A fitted model's guesses for materials that may not exist (not calculations)

When a-Zr36.9Al4.1O17.1N41.9 is calculated with ML-DFT-r2SCAN (remark: a learned potential made the glass), the static dielectric constant is 28.8.

We ran ML-DFT-r2SCAN on amorphous aluminum-silicon-selenium (34 at.% Al, 24 at.% Si and 42 at.% Se) (remark: a learned potential made the glass) and found that its static dielectric constant is 10.2.

We ran ML-DFT-r2SCAN on a-B23.5Al7.7Si7.3O61.5 (remark: a learned potential made the glass) and found that its static dielectric constant is 4.04.

When amorphous Si78Ti22 oxide is calculated with ML-DFT-r2SCAN (remark: a learned potential made the glass), the static dielectric constant is 5.24.

We ran ML-DFT-r2SCAN on amorphous germanium-arsenic-tellurium-selenium (23 at.% Ge, 18 at.% As, 44 at.% Te and 15 at.% Se) (remark: a learned potential made the glass) and found that its static dielectric constant is 19.0.

We ran ML-DFT-r2SCAN on a-Al30.3Ge8.1O61.6 (remark: a learned potential made the glass) and found that its static dielectric constant is 8.9.

When a-Si19.3Al13.3Ca4.4O63 is calculated with ML-DFT-r2SCAN (remark: a learned potential made the glass), the static dielectric constant is 6.08.

We ran ML-DFT-r2SCAN on amorphous Ta67Sc21Co12 oxide (remark: a learned potential made the glass) and found that its static dielectric constant is 18.5.

We ran ML-DFT-r2SCAN on a-Ca25.7Bi19.4O54.9 (remark: a learned potential made the glass) and found that its static dielectric constant is 17.2.

When amorphous carbon-nitrogen-selenium (34 at.% C, 32 at.% N and 34 at.% Se, 2.756 g/cc) is calculated with ML-DFT-r2SCAN (remark: a learned potential made the glass), the static dielectric constant is 9.7.

When amorphous germanium-arsenic-tellurium-selenium (18 at.% Ge, 29 at.% As, 32 at.% Te and 21 at.% Se) is calculated with ML-DFT-r2SCAN (remark: a learned potential made the glass), the static dielectric constant is 16.2.

When amorphous Ga79Nb21 oxide is calculated with ML-DFT-r2SCAN (remark: a learned potential made the glass), the static dielectric constant is 13.0.

We ran ML-DFT-r2SCAN on a-Zr14.5Ge11Ta6.8O67.8 (remark: a learned potential made the glass) and found that its static dielectric constant is 15.3.

When a-Zr20.5Ga7.9W4.6O66.9 is calculated with ML-DFT-r2SCAN (remark: a learned potential made the glass), the static dielectric constant is 18.6.

We ran ML-DFT-r2SCAN on a-Zr27.9Na10.9O61.2 (remark: a learned potential made the glass) and found that its static dielectric constant is 19.3.

We ran ML-DFT-r2SCAN on a-Sn25.1In6.1Mg4.7O64.1 (remark: a learned potential made the glass) and found that its static dielectric constant is 14.5.

We ran ML-DFT-r2SCAN on amorphous Zr59La24Y17 oxide (remark: a learned potential made the glass) and found that its static dielectric constant is 23.4.

We ran ML-DFT-r2SCAN on a-Ta14.2Ti6.8Ge6.8Si3.1O69 (remark: a learned potential made the glass) and found that its static dielectric constant is 14.0.

When amorphous La/Sc-doped TiO2 (11 cation % La and 10 cation % Sc) is calculated with ML-DFT-r2SCAN (remark: a learned potential made the glass), the static dielectric constant is 29.8.

We ran ML-DFT-r2SCAN on a-Zn37Al5.7In4.7O52.6 (remark: a learned potential made the glass) and found that its static dielectric constant is 12.1.

We ran ML-DFT-r2SCAN on amorphous germanium-arsenic-selenium (14 at.% Ge, 44 at.% As and 42 at.% Se) (remark: a learned potential made the glass) and found that its static dielectric constant is 11.4.

We ran ML-DFT-r2SCAN on amorphous N47Al48H5 at 2.984 g/cm³ (remark: a learned potential made the glass) and found that its static dielectric constant is 8.7.

We ran ML-DFT-r2SCAN on a-Ta25.6Ti2Hf1.5O70.9 (remark: a learned potential made the glass) and found that its static dielectric constant is 19.5.

We ran ML-DFT-r2SCAN on amorphous chromium-tin-tellurium-selenium (50 at.% Cr, 13 at.% Sn, 12 at.% Te and 25 at.% Se) (remark: a learned potential made the glass) and found that its static dielectric constant is 18.9.

When amorphous Ga47In45Al8 oxide is calculated with ML-DFT-r2SCAN (remark: a learned potential made the glass), the static dielectric constant is 13.4.

We ran ML-DFT-r2SCAN on amorphous Si42B35Na23 oxide (remark: a learned potential made the glass) and found that its static dielectric constant is 4.79.

We ran ML-DFT-r2SCAN on a-Al25.6Sr7.2Si4Hf3.2O60 (remark: a learned potential made the glass) and found that its static dielectric constant is 9.3.

We ran ML-DFT-r2SCAN on amorphous germanium-silicon-arsenic (12 at.% Ge, 45 at.% Si and 43 at.% As) (remark: a learned potential made the glass) and found that its static dielectric constant is 14.7.

We ran ML-DFT-r2SCAN on a-Si22.2Nb6Ga5O66.8 (remark: a learned potential made the glass) and found that its static dielectric constant is 5.76.

When a-Si24.3Ba11.3Ca6.3O41.8N16.3 is calculated with ML-DFT-r2SCAN (remark: a learned potential made the glass), the static dielectric constant is 10.6.

We ran ML-DFT-r2SCAN on a-Si23.2Al10.7Ca1.8O64.3 (remark: a learned potential made the glass) and found that its static dielectric constant is 5.08.

We ran ML-DFT-r2SCAN on amorphous arsenic-selenium-sulfur (32 at.% As, 41 at.% Se and 27 at.% S) (remark: a learned potential made the glass) and found that its static dielectric constant is 9.4.